Task: estimate the ML-DFT (r2SCAN) result for amorphous 77SiO2–16SrO–3.7Ta2O5–3.2Al2O3 (mol%) (remark: a learned potential made the glass).
Answer: estimated gap with tail states 4.18 eV

Task: estimate the ML-DFT (r2SCAN) result for Y3AlSi3 (Cmcm).
Answer: ΔHf -0.78 eV atom⁻¹

Q: What does ML-DFT (r2SCAN) give for Ti3MnIr2 (P4/mmm)?
A: The plasma energy is 4.00 eV.

Task: estimate the ML-HSE06+SOC result for In0.625Al0.25Ga0.125As/In0.25Ga0.75As0.6875Sb0.3125, pseudomorphic on In0.25Al0.75As(001) (remark: this method failed a lab check).
Answer: conduction band offset Ec(second layer) − Ec(first layer) 0.06 eV

Task: estimate the ML-hybrid DFT (HSE06) result for YGd(BO3)2 (C2).
Answer: estimated band gap Eg 6.52 eV

Task: estimate the ML-r2SCAN+rVV10 with HSE06 band edges result for Cr(110) on YOF(0001) (rhombohedral oxyfluoride structure).
Answer: n-type SBH 2.37 eV

Task: estimate the ML-DFT (r2SCAN) result for a dilute Sc solute in Nb (Im-3m).
Answer: enthalpy of dissolution of the solute from its elemental form 0.56 eV

Task: estimate the ML-r2SCAN+rVV10 result for 1L PtSe2 supported on V(110).
Answer: Wad (unrelaxed) 3.60 J/m^2

Q: What does ML-HSE06+SOC give for InAs/In0.375Ga0.625As0.5Sb0.5, pseudomorphic on InAs(001) (remark: this method failed a lab check)?
A: The valence band offset Ev(first layer) − Ev(second layer) is -0.38 eV.

Task: estimate the ML-r2SCAN with HSE06 band edges result for the Ge(110)/Ni2Ga3 interface (remark: this method failed a lab check).
Answer: n-type SBH 0.55 eV

Q: What does ML-DFT (r2SCAN) give for CaLaAuNi3 (110) (Fmmm)?
A: The electron work function is 3.17 eV.

Task: estimate the ML-r2SCAN+D4 result for RaCu2O2 (I4_1/amd).
Answer: static εr 13.5

Task: estimate the ML-DFT (r2SCAN) result for La4TiIn3Ga2Rh4 (Cmmm).
Answer: estimated band gap Eg 0.00 eV

Q: What does ML-DFT (r2SCAN) give for a neutral In vacancy in ScIn2Si2Ni (Amm2) (In-rich chemical potentials)?
A: The defect formation energy is 0.48 eV.

Task: estimate the ML-r2SCAN with HSE06 band edges result for the Si(111)/VPd3 interface (remark: this method failed a lab check).
Answer: n-type SBH 0.64 eV

Q: What does ML-DFT (r2SCAN) give for aluminum orthophosphate (110) (C222_1) (from the bulk band edges)?
A: The ionization energy is 9.31 eV.

Q: What does ML-hybrid DFT (HSE06) give for an O dopant on a P site in MgSnAsP (I2_12_12_1) (remark: further charges may be stable)?
A: The (+1/0) charge transition level above the VBM is 0.64 eV.

Task: estimate the ML-DFT (r2SCAN) result for the (100) surface of Ca2Sn3O8 (C2/m) (from the bulk band edges).
Answer: ionization energy 4.49 eV

Task: estimate the ML-DFT (r2SCAN) result for RbZn2Cr2Ag5O11 (C2/m).
Answer: estimated band gap Eg 0.95 eV

Q: What does ML-RPBE give for Mn2RhS4 (112) (Imma)?
A: The RPBE ΔE_ads(*S) is 0.00 eV.

Task: estimate the ML-DFT (r2SCAN) result for Mo3Si2 (201) (P4/mbm).
Answer: electron work function 4.67 eV

Task: estimate the ML-r2SCAN+rVV10 result for Sr(111) on CaWO4(112) (scheelite structure) (remark: this method failed a lab check).
Answer: work of separation 1.10 J/m^2

Q: What does ML-DFT (r2SCAN) give for Mo2VCo9 (01-18) (R-3m)?
A: The adsorption energy E_ads of F at the r2SCAN level is -1.58 eV.

Task: estimate the ML-DFT (PBEsol) result for Gd4IrIn (111) (F-43m).
Answer: surface energy 1.09 J/m^2

Q: What does ML-DFT (r2SCAN) give for amorphous HfO2 covered by RuPt (remark: a learned potential made the glass; this method failed a lab check)?
A: The gate electrode EWF is 4.81 eV.

Task: estimate the ML-DFT (r2SCAN) result for a neutral La vacancy in La3B2Ag4 (Immm) (La-rich).
Answer: defect formation energy 2.57 eV

Q: What does ML-r2SCANh give for InBiO3 (Pccn)?
A: The static εr is 35.0.

Q: What does ML-r2SCAN+U give for PbCrF4 (I4/mcm) (remark: without LO-TO splitting)?
A: The highest phonon wavenumber at q = 0 (without LO–TO splitting) is 477 cm^-1.

Q: What does ML-r2SCAN+rVV10 with HSE06 band edges give for Pna21 MgGeN2(010) on I-42d CuInS2(110)?
A: The valence band offset Ev(film) − Ev(substrate) is -1.41 eV.

Task: estimate the ML-r2SCAN+rVV10 result for the (010) surface of AgHgZnSe3 (C2/m).
Answer: surface energy 0.37 J/m^2

Task: estimate the ML-HSE06+SOC result for ZnO/Al0.875Ga0.125N, pseudomorphic on GaN(10−10) (remark: this method failed a lab check).
Answer: conduction band offset Ec(second layer) − Ec(first layer) 1.34 eV

Q: What does ML-DFT (PBEsol) give for Be2AlAsSe8S5 (P2_1)?
A: The bulk elastic modulus is 13.4 GPa.